Properties predicted by machine learning for known or invented materials:

| Compound | Space group | Functional | Static dielectric constant ε_0 |
|---|---|---|---|
| Ta4Ni4Bi3AsO20 | C2/c | ML-r²SCAN | 38.1 |